Surrogate-model predictions

N-ended antiperovskite-type Ti$_3$AlN (001) with a Cu$_3$Au (111) overlayer / ML-r2SCAN+rVV10 (remark: this method has passed no lab check, and failed one on pairs that react) / interface separation energy 2.68 J/m^2
WSe$_2$ (0001) on an InGaO$_3$ (0001) substrate / ML-r2SCAN+rVV10 / work of separation per unit area 0.26 J/m^2